Q: What does ML-DFT-r2SCAN give for Pd6Au2Al [P42/mnm]?
A: The Im ε$_{inter}$ at ħω = 1.25 eV is 31.8.

Q: What does ML-r²SCAN+rVV10 give for Ag2AuCaTe4 [I-42m]?
A: The Im ε$_{inter}$ at ħω = 1.25 eV is 8.5.

Task: estimate the ML-DFT-r2SCAN result for YMg$_{5}$Ir$_{6}$ [Cmmm, #65].
Answer: Im ε$_{inter}$ at ħω = 1.25 eV 10.6

Task: estimate the ML-DFT-r2SCAN result for Ca$_{6}$As$_{5}$ [C2/m, #12].
Answer: Im ε$_{inter}$ at ħω = 1.25 eV 2.55

Task: estimate the ML-r²SCAN+rVV10 result for Tb2AgSb2Mo [Immm].
Answer: Im ε$_{inter}$ at ħω = 1.25 eV 16.8

Q: What does ML-DFT-r2SCAN give for Ru$_{4}$Rh$_{3}$ [P6/mmm, #191]?
A: The Im ε$_{inter}$ at ħω = 1.25 eV is 63.

Task: estimate the ML-DFT-r2SCAN result for MnAl$_{2}$Si [P6$_{3}$/mmc, #194].
Answer: Im ε$_{inter}$ at ħω = 1.25 eV 12.9

Q: What does ML-DFT-r2SCAN give for Ir$_{3}$ZnAu$_{2}$ [P4/mmm, #123]?
A: The Im ε$_{inter}$ at ħω = 1.25 eV is 37.1.